Surrogate-model predictions

Pm3̄m scandium trialuminide (111)/P6̄2m tantalum nitride (101̄0) stack | ML-predicted r2SCAN+rVV10 | work of separation: 4 J/m²
Im3̄m vanadium(110)/Pnma germanium selenide (100) stack | ML-predicted r2SCAN+rVV10 (remark: this method failed a lab check: work of separation) | work of separation: 2.8 J/m²
I4₁/a SrZnF₄(001)/R3̄c lanthanum aluminate (011̄2) stack | ML-predicted r2SCAN+rVV10 | work of separation: 1.3 J/m²
P6322 Ni3N(10-11) on P-31m Ta2N(11-2-1) | ML-predicted r2SCAN+rVV10 | work of separation: 4.7 J/m²
P6₃/mmc dihafnium sulfide (0001)/I4̄ trinickel phosphide (110) stack | ML-predicted r2SCAN+rVV10 | work of separation: 4.4 J/m²
barium(110) coating on strontium molybdate(IV) (110) | ML-predicted r2SCAN+rVV10 (remark: this method has passed no lab check, and failed one on pairs that react) | work of separation: 1.5 J/m²
I4₁md tantalum arsenide (001)/Pnma YCuS₂(100) stack | ML-predicted r2SCAN+rVV10 (remark: this method failed a lab check: work of separation) | work of separation: 1.8 J/m²
Pbcn Mo2C(010) on Pm-3m HoTl(110) | ML-predicted r2SCAN+rVV10 | work of separation: 3.4 J/m²
Pa3̄ magnesium ditelluride (100)/Pnnm iron diselenide (010) stack | ML-predicted r2SCAN+rVV10 | work of separation: 0.4 J/m²
P6₃/mmc copper(II) sulfide (0001)/F4̄3m beryllium selenide (111)A stack | ML-predicted r2SCAN+rVV10 (remark: this method failed a lab check: work of separation) | work of separation: 1.1 J/m²
Fm-3m YP(100) on Pnma BiCuS2(001) | ML-predicted r2SCAN+rVV10 (remark: this method failed a lab check: work of separation) | work of separation: 0.9 J/m²
Fddd SrN₆(113)/R3m germanium telluride (112̄0) stack | ML-predicted r2SCAN+rVV10 | work of separation: 0.3 J/m²
Fm3̄m rhodium(100)/Pbcn FeAl₃Si₂(001) stack | ML-predicted r2SCAN+rVV10 | work of separation: 5.5 J/m²
Cmcm HfGe2(010) on Pmmn TaNi3(001) | ML-predicted r2SCAN+rVV10 | work of separation: 3.8 J/m²
P4₂/mnm ruthenium dioxide (100)/Pm3̄m Cu₃Au(100) stack | ML-predicted r2SCAN+rVV10 | work of separation: 2.2 J/m²
Pm-3m Ti3AlN(100) on Pm-3m PrMg(110) | ML-predicted r2SCAN+rVV10 | work of separation: 2 J/m²